Surrogate-model predictions

4H-SiC (P63mc), complex of a single K interstitial and one Te atom in place of a host Si atom at nearest-neighbour separation by ML-predicted HSE06 → binding energy (positive if they attract) (between neutral defects) 0.51 eV
germanium, Al_Ge-Fe_i pair by ML-estimated HSE06 → fixed-charge binding energy for Al_Ge(-1) + Fe_i(+1) + h⁺ → Al_Ge–Fe_i(+1) 0.59 eV
baddeleyite-type HfO2, Se on O's site next to Ta on Hf's site by ML-estimated HSE06 → binding energy of the 0 complex 0.4 eV
2H-WS2 (P63/mmc), substitutional Al on the W sublattice next to substitutional Sn on the W sublattice by ML-estimated HSE06 → binding energy (positive if they attract) (Al_W(-2) + Sn_W(-1) → Al_W–Sn_W(-3)) -0.47 eV
diamond cubic Si (Fd-3m), P_Si-H_i pair by ML-estimated HSE06 → complex binding energy, P_Si(+1) + H_i(-1) → P_Si–H_i(0) 0.95 eV
diamond, P on C's site next to interstitial Na by surrogate HSE06 → binding energy (positive if they attract) (Fermi level at the valence band's top) -1.38 eV
zinc-blende ZnS, Mn_i-Mn_i pair by surrogate HSE06 → binding energy of the 0 complex 0.97 eV
zinc-blende InP, V_P-N_i complex by ML-HSE06 → stabilization energy of the pair in v_P(+1) + N_i(+1) → v_P–N_i(+2) 1.57 eV
α-quartz GeO2 (P3121), Cl_O-La_Ge pair by ML-estimated HSE06 → binding energy when E_F lies at the conduction band's bottom 1.1 eV
HfZrO4 (Pc), In_Hf-N_O complex, an ordered alloy by surrogate HSE06 → binding energy (positive if they attract) (Fermi level at the host's own trapped hole's level) 0.81 eV
rhombohedral LaAlO3, Mg_Al-Ni_i pair by surrogate HSE06 → complex binding energy with E_F at the valence band's top 0.58 eV
zinc-blende GaAs (F-43m), W substituting for Ga immediately neighbouring Li substituting for Ga by ML-predicted HSE06 → binding energy with the Fermi level at the valence band's top 1.14 eV
orthorhombic Si2N2O, B on Si's site next to In on Si's site by surrogate HSE06 → reaction energy gain for B_Si(0) + In_Si(0) → B_Si–In_Si(0) 1.02 eV
hexagonal La2O3, single Li atom replacing La adjacent to the C_O substitutional defect by ML-predicted HSE06 → pair binding energy at total charge -3 -0.04 eV
zinc-blende ZnSe (F-43m), arsenic in place of one selenium atom next to an extra, interstitial sodium atom by ML-predicted HSE06 → binding energy (positive if they attract) (Fermi level at the conduction band's bottom) 0.61 eV
alpha-Al2O3 (R-3c), first-neighbour pair formed by Se at a site normally held by O and a single Hf atom replacing Al by surrogate HSE06 → neutral complex dissociation energy 0.43 eV
zircon (ZrSiO4), Al on Si's site next to Ga on Zr's site by surrogate HSE06 → pair binding energy at total charge -1 0.46 eV
wurtzite GaN, Ga_i-Ni_i complex by estimated HSE06 → charge-conserving binding energy for Ga_i(+1) + Ni_i(0) + e⁻ → Ga_i–Ni_i(0) 0.76 eV
cubic Sc2O3 (Ia-3), Re on the Sc sublattice in the first coordination shell of interstitial Cu by ML-estimated HSE06 → binding energy of the neutral pair 1.27 eV
zinc-blende GaP (F-43m), complex of an interstitial Ga atom and one K atom in an interstitial position at nearest-neighbour separation by ML-estimated HSE06 → energy released by the reaction Ga_i(+1) + K_i(+1) → Ga_i–K_i(+2) -0.11 eV
monoclinic ZrO2 (P21/c), first-neighbour pair formed by an interstitial F atom and substitutional Mo on the Zr site by ML-HSE06 → binding energy for all-neutral constituents 2.33 eV
periclase (MgO), nearest-neighbor pair of a chromium interstitial and a missing magnesium atom by ML-HSE06 → binding energy with the Fermi level at mid-gap 3.12 eV
cubic BN, C_N-Ga_B complex by estimated HSE06 → binding energy of the pair in charge state 0 0.07 eV
β-Si3N4, nearest-neighbor pair of a vacancy on the Si site and Zn at a Si site by surrogate HSE06 → Fermi-level-dependent binding energy at the conduction band's bottom -2.57 eV
2H-MoS2 (P63/mmc), complex of calcium replacing a molybdenum atom and titanium replacing a molybdenum atom by ML-estimated HSE06 → neutral binding energy 0.86 eV
zinc-blende SiGe, B on Ge's site next to P on Ge's site, an ordered alloy by ML-predicted HSE06 → binding energy for B_Ge(-1) + P_Ge(+1) → B_Ge–P_Ge(0) 0.2 eV
2H-AlN, K_i-Na_i pair by ML-estimated HSE06 → binding energy (positive if they attract) (K_i(+1) + Na_i(+1) → K_i–Na_i(+2)) -0.32 eV
2H-WSe2, Sc in place of one W atom beside P on the Se site by estimated HSE06 → association energy for P_Se(-1) + Sc_W(-2) → P_Se–Sc_W(-3) -1 eV
crystalline InGaZnO4, with Ga and Zn ordered in rows, complex of substitutional W on the In sublattice and Zr replacing a Ga atom by ML-predicted HSE06 → binding energy (positive if they attract) (W_In(+3) + Zr_Ga(+1) → W_In–Zr_Ga(+4)) -0.62 eV
β-Ga2O3, nearest-neighbour pair of substitutional Y on the Ga site and an interstitial Be atom by ML-HSE06 → binding energy at E_F = the conduction band's bottom 0.21 eV
anatase TiO2, Cu atom at an interstitial site beside substitutional Nb on the Ti sublattice by estimated HSE06 → binding energy of the neutral pair -0.06 eV
zinc-blende BAs, Fe_B-Na_B pair by ML-estimated HSE06 → charge-neutral pair binding energy 1.55 eV